Task: estimate the ML model of a learned potential result for glassy gallium-antimony (33 at.% Ga and 67 at.% Sb).
Answer: density 5.5 g/cm³

Task: estimate the ML model of a learned potential result for amorphous As39Ga19S42.
Answer: density 3.7 g/cm³

Task: estimate the ML model of a learned potential result for glassy gallium-silicon-antimony-tellurium-selenium (18 at.% Ga, 7 at.% Si, 13 at.% Sb, 49 at.% Te and 13 at.% Se).
Answer: density 5.1 g/cm³

Q: What does an ML model of a learned potential give for glassy arsenic-selenium (33 at.% As and 67 at.% Se)?
A: The density is 4.2 g/cm³.

Task: estimate the ML model of a learned potential result for glassy Al-Si-Mg-O (cation ratio Al:Si:Mg = 39:36:25).
Answer: density 2.6 g/cm³

Q: What does an ML model of a learned potential give for amorphous As37Ge35S15Se13?
A: The density is 4.4 g/cm³.

Q: What does an ML model of a learned potential give for a-Si0.6Al0.31Sr0.09O1.048N0.471?
A: The density is 2.9 g/cm³.

Task: estimate the ML model of a learned potential result for glassy Ta-doped MgO (17 cation % Ta).
Answer: density 4.4 g/cm³

Task: estimate the ML model of a learned potential result for amorphous As26Si5Se69.
Answer: density 4.0 g/cm³

Task: estimate the ML model of a learned potential result for amorphous Si37Sb12Se51.
Answer: density 3.6 g/cm³

Q: What does an ML model of a learned potential give for glassy arsenic-sulfur (22 at.% As and 78 at.% S)?
A: The density is 2.5 g/cm³.

Task: estimate the ML model of a learned potential result for glassy Si27.8Ta5.5Al3.3O41.9N21.6.
Answer: density 3.5 g/cm³

Task: estimate the ML model of a learned potential result for glassy germanium-antimony-selenium-sulfur (18 at.% Ge, 15 at.% Sb, 46 at.% Se and 21 at.% S).
Answer: density 4.0 g/cm³

Q: What does an ML model of a learned potential give for glassy Si28.1Sr4.6Ti2.9O59.9N4.5?
A: The density is 2.6 g/cm³.

Task: estimate the ML model of a learned potential result for glassy Mg-La-O (cation ratio Mg:La = 69:31).
Answer: density 4.4 g/cm³

Q: What does an ML model of a learned potential give for glassy silicon-antimony-selenium (15 at.% Si, 14 at.% Sb and 71 at.% Se)?
A: The density is 4.1 g/cm³.

Task: estimate the ML model of a learned potential result for glassy germanium-arsenic-sulfur (7 at.% Ge, 40 at.% As and 53 at.% S).
Answer: density 3.1 g/cm³

Q: What does an ML model of a learned potential give for amorphous Al53V20Si18Y9 oxide?
A: The density is 3.2 g/cm³.

Q: What does an ML model of a learned potential give for glassy gallium-germanium-arsenic-antimony-selenium (40 at.% Ga, 15 at.% Ge, 21 at.% As, 17 at.% Sb and 7 at.% Se)?
A: The density is 5.1 g/cm³.

Task: estimate the ML model of a learned potential result for amorphous Se86Mg14 oxynitride with 14% N.
Answer: density 3.7 g/cm³

Task: estimate the ML model of a learned potential result for amorphous Ge30Sb8Ga11As51.
Answer: density 4.9 g/cm³

Task: estimate the ML model of a learned potential result for glassy Si-La-Sr-O (cation ratio Si:La:Sr = 37:34:29).
Answer: density 4.5 g/cm³

Task: estimate the ML model of a learned potential result for glassy Ta-Si-O (cation ratio Ta:Si = 75:25).
Answer: density 5.5 g/cm³

Task: estimate the ML model of a learned potential result for glassy Si-Y-O (cation ratio Si:Y = 75:25).
Answer: density 2.9 g/cm³